Task: estimate the ML-DFT (r2SCAN) result for BiP5O14 [#62].
Answer: r2SCAN Eg w/o SOC 5.62 eV

Task: estimate the ML-DFT (r2SCAN) result for SrIn2SnO6 [R-3].
Answer: r2SCAN Eg w/o SOC 2.94 eV